Estimates for ideal, clean interfaces

| Compound | Method | Remark | Ideal work of separation [J/m^2] |
|---|---|---|---|
| film of SrSe(100) on As2S3(010) | surrogate r2SCAN+rVV10 | - | 0.37 |
| P41212 TeO2(110) on Cmc21 K2Se3(110) | surrogate r2SCAN+rVV10 | - | 0.81 |
| film of ScNi2(100) on AlB2-type YSi2(11-20) | surrogate r2SCAN+rVV10 | - | 2.94 |
| film of Ge2Sb2Te5(0001) on ferroelectric orthorhombic HfO2(100) | surrogate r2SCAN+rVV10 | - | 0.35 |
| I4/mmm Gd2BiO2(103) on Cmcm Hf3AlN(001) | surrogate r2SCAN+rVV10 | - | 2.37 |
| film of ZrTe2(0001) on Rb2O(111) | surrogate r2SCAN+rVV10 | this method failed a lab check: work of separation | 0.46 |
| film of Co2MnSi(111) on RbSmO2(10-14) | surrogate r2SCAN+rVV10 | this method failed a lab check: work of separation | 1.55 |
| film of Y2C3(110) on Rb2O(110) | surrogate r2SCAN+rVV10 | this method failed a lab check: work of separation | 1.39 |